Rough figures, taken from calculations and perturbed at random

approximate hybrid DFT (HSE06) predicts that As_{Si}-Ga_{Si} in α-quartz SiO2 (P3221) has a transition level below conduction band (+1/0) of 6.98 eV.